Estimates from a network trained on simulations for real and hypothetical materials (not calculations)

With ML-r2SCAN, we obtain for Ta9In8Mo2Se21S2 [P-3m1] a formation energy of -0.81 eV/atom.
With ML-r2SCAN+rVV10, we obtain for monoclinic Ga2Hg2S5 [C2, no. 5] a formation energy of -0.55 eV/atom.